Machine-learning estimates, not calculations

Within ML-predicted r2SCAN+rVV10, Zr-terminated SrZrO$_3$(010) (orthorhombic perovskite type) covered by RuAl(110) (remark: this method failed a lab check: a work of adhesion's change between two substrates) is found to have a reversible work per unit area to separate the interface into two free surfaces of 1.56 J m-2.
hexagonal TaSi$_2$(10$\bar{1}$1) on top of trigonal Rb$_2$PtC$_2$(11$\bar{2}$0) was studied in ML-predicted r2SCAN+rVV10 (remark: this method failed a lab check: work of separation), where its work per unit area to separate the interface into two free surfaces equals 1 J m-2.
tetragonal ZrSiS(001) on top of monoclinic CoGe(100) was studied in ML-predicted r2SCAN+rVV10, where its work per unit area to separate the interface into two free surfaces equals 0.99 J m-2.
cubic V$_3$Sn(111) on top of hexagonal Sc$_2$O$_2$S(0001) was studied in ML-predicted r2SCAN+rVV10 (remark: this method failed a lab check: work of separation), where its work per unit area to separate the interface into two free surfaces equals 1.8 J m-2.
N-terminated Ta$_2$N(11$\bar{2}$1) (ε-Fe2N type) covered by CuZn(110) was studied in ML-predicted r2SCAN+rVV10 (remark: this method has passed no lab check, and failed one on pairs that react), where its reversible work per unit area to separate the interface into two free surfaces equals 2.02 J m-2.
Within ML-predicted r2SCAN+rVV10, cubic TiRu(110) on top of cubic LuMg(100) is found to have a work per unit area to separate the interface into two free surfaces of 3.29 J m-2.
Within ML-predicted r2SCAN+rVV10, rhombohedral Ni$_3$S$_2$(10$\bar{1}$1) on top of trigonal Si$_3$N$_4$(10$\bar{1}$0) (remark: this method failed a lab check: work of separation) is found to have a work per unit area to separate the interface into two free surfaces of 1.33 J m-2.
hexagonal Zn(10$\bar{1}$0) on top of hexagonal MoS$_2$(0001) was studied in ML-predicted r2SCAN+rVV10 (remark: this method failed a lab check: work of separation), where its work per unit area to separate the interface into two free surfaces equals 0.4 J m-2.
cubic TaC(100) on top of bcc Mo(111) was studied in ML-predicted r2SCAN+rVV10, where its work per unit area to separate the interface into two free surfaces equals 3.26 J m-2.
Within ML-predicted r2SCAN+rVV10, cubic Li$_2$Se(110) on top of stannite Cu$_2$CdGeTe$_4$(001) is found to have a work per unit area to separate the interface into two free surfaces of 0.52 J m-2.
tetragonal W$_2$B(211) on top of cubic SrTiO$_3$(100) was studied in ML-predicted r2SCAN+rVV10 (remark: this method failed a lab check: work of separation), where its work per unit area to separate the interface into two free surfaces equals 2.28 J m-2.
Pbam Y4C5(110) on P-3m1 HfSe2(0001) was studied in ML-predicted r2SCAN+rVV10 (remark: this method failed a lab check: work of separation), where its work per unit area to separate the interface into two free surfaces equals 1.05 J m-2.
Within ML-predicted r2SCAN+rVV10, cubic CdSe(111)A on top of orthorhombic CsO(010) is found to have a work per unit area to separate the interface into two free surfaces of 0.63 J m-2.
β-TeO$_3$(0001) on top of hexagonal WS$_2$(0001) was studied in ML-predicted r2SCAN+rVV10, where its work per unit area to separate the interface into two free surfaces equals 0.85 J m-2.
hcp Tl(10$\bar{1}$1) on top of hexagonal SrAg$_5$(10$\bar{1}$0) was studied in ML-predicted r2SCAN+rVV10, where its work per unit area to separate the interface into two free surfaces equals 1.26 J m-2.
Within ML-predicted r2SCAN+rVV10, tetragonal SrO$_2$(001) on top of cubic C(111) is found to have a work per unit area to separate the interface into two free surfaces of 0.71 J m-2.
Within ML-predicted r2SCAN+rVV10, L10 NbIr(110) on top of cubic TiCoSb(110) (remark: this method failed a lab check: work of separation) is found to have a work per unit area to separate the interface into two free surfaces of 4.06 J m-2.
Within ML-predicted r2SCAN+rVV10, tetragonal TiAlN$_2$(001) [rock salt (100)] on top of pyrite-type RuTe$_2$(100) (remark: this method failed a lab check: work of separation) is found to have a work per unit area to separate the interface into two free surfaces of 1.62 J m-2.
tetragonal SrTiN$_2$(001) on top of cubic Xe(100) was studied in ML-predicted r2SCAN+rVV10, where its work per unit area to separate the interface into two free surfaces equals 0.25 J m-2.
Within ML-predicted r2SCAN+rVV10, I4/mmm Pt2Si(101) on I4/mcm Ta5Si3(110) is found to have a work per unit area to separate the interface into two free surfaces of 4.19 J m-2.
fcc Al(110) on top of cubic TiIr$_3$(100) was studied in ML-predicted r2SCAN+rVV10, where its work per unit area to separate the interface into two free surfaces equals 5.59 J m-2.
Within ML-predicted r2SCAN+rVV10, fluorite-type PtIn$_2$(111) on top of hexagonal YCu$_5$(10$\bar{1}$0) is found to have a work per unit area to separate the interface into two free surfaces of 2.22 J m-2.
tetragonal Co$_2$B(110) on top of perovskite Ti$_3$AlC(100) was studied in ML-predicted r2SCAN+rVV10, where its work per unit area to separate the interface into two free surfaces equals 4.42 J m-2.
Within ML-predicted r2SCAN+rVV10, I41md TaP(101) on F-43m ScNiSb(110) (remark: this method failed a lab check: work of separation) is found to have a work per unit area to separate the interface into two free surfaces of 2.79 J m-2.